A fitted model's guesses for possibly hypothetical materials (not calculations):

ML-r2SCAN+rVV10 gives a (011) slab of europium(II) iodide (EuI2) [No. 62] (from the bulk band edges) an ionization potential of 4.2 eV.
ML-r2SCAN+rVV10 predicts that Na (110)/B-terminated W2B (001) (CuAl2 structure) (remark: this method failed a lab check) has a work of separation (WoS) of 1.5 J/m^2.
ML-r2SCAN with HSE06 band edges predicts that interstitial H in OsTe2 [Pnnm] (remark: further charges may be stable) has a charge-state transition level (+1/0) referenced to the VBM of 1.0 eV.
ML-DFT (r2SCAN) predicts that a (100) slab of CaHfN2 [No. 141] has an ionization potential of 3.2 eV.
ML-DFT (r2SCAN) gives Ga3B3Te4S4 [No. 160] a shear modulus of 19 GPa.
ML-r2SCAN and r2SCAN+rVV10 predicts that WMo2Se4S2 [No. 156] has a total (electronic + ionic) dielectric constant of 12.
ML-r2SCAN+rVV10 predicts that amorphous B42Ti31Si27 oxide (remark: a learned potential made the glass) has a mass density ρm of 2.5 g/cm^3.
ML-DFT (r2SCAN) gives the (101) surface of Sc3PdGa2 [P4/mmm] a surface formation energy of 1.5 J/m^2.